Neural-network predictions for known or invented materials (not simulated directly):

## Pnma PtGe(001) on P4/nmm Ba2OTe(001)
ML-r2SCAN+rVV10 with HSE06 band edges results
remark: this method failed a lab check
n-SBH: 0.89 eV

## Pd₂B(010)/CaMg₂N₂(0001) Schottky contact
ML-r2SCAN+rVV10 with HSE06 band edges results
remark: this method failed a lab check
n-SBH: 2.45 eV

## Ta₅Si₃(101)/HfO₂(010) [Pbca] Schottky contact
ML-r2SCAN+rVV10 with HSE06 band edges results
remark: this method failed a lab check
n-SBH: 1.46 eV

## Ag₃Sn(100)/Tl₂PtCl₆(100) Schottky contact
ML-r2SCAN+rVV10 with HSE06 band edges results
remark: this method failed a lab check
n-SBH: 0.37 eV

## P63/mcm Ta5N6(0001) on P-3m1 Au2S3(0001)
ML-r2SCAN+rVV10 with HSE06 band edges results
remark: this method failed a lab check
n-SBH: 0.29 eV

## TaB₂(0001)/CuInS₂(101) Schottky contact
ML-r2SCAN+rVV10 with HSE06 band edges results
remark: this method failed a lab check
n-SBH: 0.30 eV

## LaCu₂(101̄1)/KPrTe₂(101̄4) Schottky contact
ML-r2SCAN+rVV10 with HSE06 band edges results
remark: this method failed a lab check; 4f levels left out
n-SBH: 0.21 eV

## Ru(101̄1)/c-BN(100) Schottky contact, lattice match 2
ML-r2SCAN+rVV10 with HSE06 band edges results
remark: this method failed a lab check
n-SBH: 3.46 eV

## Cr₅B₃(001)/ZnSiN₂(100) Schottky contact
ML-r2SCAN+rVV10 with HSE06 band edges results
remark: this method failed a lab check
n-SBH: 2.01 eV

## Ag(100)/CaO₂H₂(0001) Schottky contact
ML-r2SCAN+rVV10 with HSE06 band edges results
remark: this method failed a lab check
n-SBH: 3.53 eV

## I4/mmm TiAl3(101) on Fd-3m La2Hf2O7(110)
ML-r2SCAN+rVV10 with HSE06 band edges results
remark: this method failed a lab check
n-SBH: 1.73 eV

## Pa-3 PdSb2(111) on P212121 ZnO2H2(010)
ML-r2SCAN+rVV10 with HSE06 band edges results
remark: this method failed a lab check
n-SBH: 1.51 eV

## VN(100)/ZnIn₂Te₄(001) Schottky contact, lattice match 2
ML-r2SCAN+rVV10 with HSE06 band edges results
remark: this method failed a lab check
n-SBH: 0.57 eV

## ScB₁₂(110)/Ge₂Sb₂Te₅(0001) Schottky contact
ML-r2SCAN+rVV10 with HSE06 band edges results
remark: this method failed a lab check
n-SBH: 0.09 eV

## TmAu(100)/tetragonal ZrO₂(001) Schottky contact
ML-r2SCAN+rVV10 with HSE06 band edges results
remark: this method failed a lab check; 4f levels left out
n-SBH: 0.71 eV

## LuMg(100)/BaZrO₃(100) Schottky contact
ML-r2SCAN+rVV10 with HSE06 band edges results
remark: this method failed a lab check
n-SBH: 0.31 eV

## CoSi₂(111)/Bi₂GeTe₄(0001) Schottky contact, lattice match 2
ML-r2SCAN+rVV10 with HSE06 band edges results
remark: this method failed a lab check
n-SBH: -0.31 eV

## BaPd(010)/Li₂O(111) Schottky contact
ML-r2SCAN+rVV10 with HSE06 band edges results
remark: this method failed a lab check
n-SBH: 2.65 eV

## Fe₄N(110)/P₂O₅(100) Schottky contact
ML-r2SCAN+rVV10 with HSE06 band edges results
remark: this method failed a lab check
n-SBH: 0.91 eV

## P21/m HfTe3(001) on Fm-3m BaO(100)
ML-r2SCAN+rVV10 with HSE06 band edges results
remark: this method failed a lab check
n-SBH: 2.55 eV

## C2/m TaAs2(100) on P21/c HfO2(10-1)
ML-r2SCAN+rVV10 with HSE06 band edges results
remark: this method failed a lab check
n-SBH: 2.16 eV

## Pnma Ru2Si(001) on P42/mnm TiO2(100)
ML-r2SCAN+rVV10 with HSE06 band edges results
remark: this method failed a lab check
n-SBH: 0.51 eV

## FeCo(110)/Pb₂O₃(101̄) Schottky contact
ML-r2SCAN+rVV10 with HSE06 band edges results
remark: this method failed a lab check
n-SBH: 0.47 eV

## PdGe(011)/KInTe₂(110) Schottky contact, lattice match 2
ML-r2SCAN+rVV10 with HSE06 band edges results
remark: this method failed a lab check
n-SBH: 0.52 eV

## CoSi₂(110)/tetragonal ZrO₂(100) Schottky contact
ML-r2SCAN+rVV10 with HSE06 band edges results
remark: this method failed a lab check
n-SBH: 1.58 eV

## MoSi₂(101)/MgTa₂O₆(100) Schottky contact
ML-r2SCAN+rVV10 with HSE06 band edges results
remark: this method failed a lab check
n-SBH: 0.55 eV

## PtSn(101̄1)/ZnO₂H₂(010) Schottky contact
ML-r2SCAN+rVV10 with HSE06 band edges results
remark: this method failed a lab check
n-SBH: 1.56 eV

## MoP(0001)/LiBr(110) Schottky contact
ML-r2SCAN+rVV10 with HSE06 band edges results
remark: this method failed a lab check
n-SBH: 1.97 eV

## Sc₅Si₃(101̄0)/SrCuAs(101̄0) Schottky contact
ML-r2SCAN+rVV10 with HSE06 band edges results
remark: this method failed a lab check
n-SBH: 0.49 eV

## Nb₃Te₄(112̄0)/Ag₂SeO₄(111) Schottky contact
ML-r2SCAN+rVV10 with HSE06 band edges results
remark: this method failed a lab check
n-SBH: 0.39 eV

## Pd₂Si(112̄1)/BAs(110) Schottky contact
ML-r2SCAN+rVV10 with HSE06 band edges results
remark: this method failed a lab check
n-SBH: 1.42 eV

## Mo(110)/hexagonal CdSe(101̄0) Schottky contact
ML-r2SCAN+rVV10 with HSE06 band edges results
remark: this method failed a lab check
n-SBH: -0.10 eV